## manganese sulfite [No. 2]
ML-r2SCAN+U and HSE06 results
static permittivity: 8

## SrBaSiTe₂Se₂ [No. 15]
ML-r2SCAN and r2SCAN+rVV10 results
static permittivity: 12

## SrCaO2 [R-3m]
ML-DFT (r2SCAN) results
static permittivity: 16

## Zn₂Al₄AsSe₅ [No. 176]
ML-r2SCAN and HSE06 results
static permittivity: 8

## Cu₂Cr₂AsPO₁₁ [No. 2]
ML-r2SCAN+U and HSE06 results
static permittivity: 12

## BiGaO3 [Pnma]
ML-DFT (r2SCAN) results
static permittivity: 73

## Ca10Lu3Cd2Sb11 [P-3m1]
ML-r2SCAN and r2SCAN+rVV10 results
static permittivity: 21

## Ca₃AsBO₃ [No. 194]
ML-DFT (r2SCAN) results
static permittivity: 13

## YTaO4 [P6222]
ML-DFT (r2SCAN) results
static permittivity: 19

## LiAlSe2 [P1]
ML-r2SCAN and r2SCAN+rVV10 results
static permittivity: 7

## ScAgTe₂ [No. 19]
ML-DFT (r2SCAN) results
static permittivity: 24

## NbSeO₄·H₂O [No. 15]
ML-r2SCAN+U and HSE06 results
static permittivity: 13